Estimates, from a fitted model

Columns: ML-estimated Poisson's ratio; ML-estimated heat of formation [eV/atom]; ML-estimated polycrystalline Young's modulus [gigapascals]; ML-estimated compression modulus [GPa]; ML-estimated thermal conductivity κ [W m⁻¹ K⁻¹]
Ho₂NbAlO₇, 0.27 -3.5 235 170 1.23
K₀.₈Sr₀.₂Fe₂As₂, 0.26 -0.42 66 47 2.76
GdAl, 0.23 -0.48 95 60 10.5
YbGeAs₃O₈, 0.27 -2.0 79 57 2.68
ordered Ba₀.₆Sr₁.₄Si, 0.25 -0.43 42.6 30 0.99
Sr₃Ga₃Ni₄N₄, 0.27 -0.61 132 100 15.9
AuCeGeHf, 0.30 -0.8 118 100 4.00
PdMo [Pmma], 0.31 -0.08 286 240 40.9